* GaSb0.6875P0.3125/Ge0.625Si0.375 interface on Ge(110): ML-HSE06 + SOC (remark: this method failed a lab check) electron barrier from the first layer into the second -0.03 eV
* trigonal HfTe2 (0001)/cubic SrTiO3 (100) stack, fit 4: ML-r2SCAN+rVV10 with HSE06 band edges (remark: this method failed a lab check) electron barrier 1.56 eV
* H6IKN2 [C2/c]: ML-HSE06 hybrid DFT electronic permittivity 2.62
* H impurity in Ni at T = 700 K: ML-r2SCAN meta-GGA free energy of segregation to grain boundaries -0.27 eV
* cubic TiRu (100)/cubic BaSnO3 (100) stack: ML-r2SCAN+rVV10 with HSE06 band edges (remark: this method failed a lab check) electron barrier -0.73 eV
* amorphous N67Al25In8 oxide: ML-r2SCAN with HSE06's shift (remark: a learned potential made the glass; this method failed a lab check) predicted Tauc gap 4.60 eV
* B2CaF2S3 [Pnma]: ML-r2SCAN meta-GGA hole mass 1.54 m_e
* interface between Nb4N5 and ZnO (0001): ML-r2SCAN with HSE06 band edges (remark: this method failed a lab check) electron barrier -0.40 eV
* iron(III) selenate [R-3], (0001) face, from the bulk band edges: ML-r2SCAN+U ionization potential 9.22 eV
* Ba3Gd4O9 [R3]: ML-r2SCAN meta-GGA (remark: without LO-TO splitting) highest zone-center phonon frequency 640 cm⁻¹
* amorphous P52N37H8O3 at 1.671 g/cm³: ML-r2SCAN+rVV10 (remark: a learned potential made the glass) Young's modulus 47.3 GPa
* Br6CeCl6La7S2 [C2/m]: ML-HSE06 hybrid DFT predicted band gap 0.00 eV
* SbMo on amorphous HfO2 with 7 O/nm² between them: ML-r2SCAN meta-GGA (remark: a learned potential made the glass) unrelaxed work of separation 2.05 J/m²
* Ba8Ag2Zn [C2/m]: ML-r2SCAN meta-GGA shear modulus 5.8 GPa
* Cd2Cs2SeTe2 [C2/m]: ML-r2SCAN+rVV10 hole mass 0.96 m_e
* film of Cu (111) on PbF2 (111) (fluorite structure): ML-r2SCAN+rVV10 with HSE06 band edges electron barrier 2.34 eV
* H-phase Ti2AlN (0001)/monoclinic HfSe3 (001) stack: ML-r2SCAN+rVV10 with HSE06 band edges (remark: this method failed a lab check) electron barrier -0.11 eV
* barium bismuth aluminum sulfide (Ba2BiAlS5) [Pnma]: ML-r2SCAN+rVV10 formation energy -1.69 eV per atom
* NaTaO3/NaSbO3 interface on GdScO3(001): an ML model of a dielectric-dependent hybrid + SOC (remark: this method failed a lab check) electron barrier from the first layer into the second -1.59 eV
* Mg3HgS4 [I-42m]: ML-HSE06 hybrid DFT electronic permittivity 4.45
* cubic TiN (100)/orthorhombic perovskite BaPbO3 (100) stack: ML-r2SCAN+rVV10 with HSE06 band edges (remark: this method failed a lab check) electron barrier -0.82 eV
* H-phase Ti2AlN (0001)/orthorhombic HfSi2 (010) junction: ML-r2SCAN+rVV10 (remark: this method failed a lab check) work of separation 5.49 J/m²
* film of Sn (100) on TiC (001) (rock salt structure): ML-r2SCAN+rVV10 (remark: this method failed a lab check) work of separation 1.33 J/m²
* francium manganese hydride (Fr3MnH5) [I4/mcm]: ML-r2SCAN+rVV10 hole mass 1.19 m_e
* AsSeTa [Immm], (011) face: ML-r2SCAN meta-GGA surface energy 0.37 J/m²
* Co3Ir in contact with amorphous Al2O3, with 2 O/nm² at the interface: ML-r2SCAN meta-GGA (remark: a learned potential made the glass) unrelaxed work of separation 1.86 J/m²
* silicon [I41/amd], single gallium impurity atom: ML-r2SCAN meta-GGA heat of solution from its element 0.39 eV
* a-SiO2/a-HfO2 interface with Ce–Dy oxide interlayer (cation ratio 75:25): ML-r2SCAN meta-GGA (remark: a learned potential made the glass; this method failed a lab check; the HfO2 is largely crystalline) threshold shift -0.458 V
* monolayer InSe on Ru(10-10): ML-r2SCAN+rVV10 with HSE06 band edges (remark: this method failed a lab check) electron barrier 1.02 eV
* iron scandium tantalum oxide (FeScTaO5) [P4/nmm]: ML-r2SCAN+U+rVV10 formation energy -2.91 eV per atom
* Y2Cu2O5 [Pna21]: ML-r2SCAN+U shear modulus 53 GPa
* Ba2Sr4Ga5 [P-3m1]: ML-r2SCAN meta-GGA predicted band gap 0.00 eV